Fe4ZnCa [C2/c] by ML-r2SCAN -> resistivity times mean free path along best axis 15.1 ×10⁻¹⁶ Ω m²
LiCuCdGeSb4 [I-4] by ML-HSEsol -> magnetic moment 0.000 μB/atom
Mn3Pt4Al [I4/mmm] by ML-r2SCAN -> permittivity at 633 nm (ε2) 26.7
LaV4BPdW5 [Amm2] by ML-r2SCAN -> colour CIELAB (L*) 80.8
Ba5Ga2Ge7 [Pca2_1] by ML-r2SCAN -> elastic constant (C33) 77 GPa
Zr(0001)–NiGe(011) (MnP type) interface by ML-r²SCAN+rVV10 -> spacing 1.82 Å
Rb3AcNp2O9 [P-3m1], for T = 300 K by ML-r2SCAN -> tunnelling percent of conductivity 9.5
SnMnIrZn [Pmmm] by ML-r2SCAN -> cohesive energy 3.94 eV/atom
GeTaMg4 [C2/m] by ML-r²SCAN+rVV10 -> unscreened plasma energy of free electrons 4.13 eV
Ag2Sc2PbS6 [C2/m] by ML-r2SCAN -> bulk over shear modulus 2.66
C10H12AgN2O8S2 [P2_1/c] by ML-r²SCAN+rVV10 -> universal anisotropy index 3.7
Sr2MoNi3P4 [P-4m2] by ML-r2SCAN -> interband ε2 (0.75 eV) 26.7